Properties predicted by machine learning for possibly hypothetical materials:

Within ML-r²SCAN, HfZrAg4Pt6 (P4mm) is found to have an absorption of a small sphere in water (700 to 1350 nm) of 4.75 μm²/μm³.
Sn2GeBi3Te9 (P-1) was studied in ML-r2SCAN+rVV10, where its width of hyperbolic range equals 0.000 eV.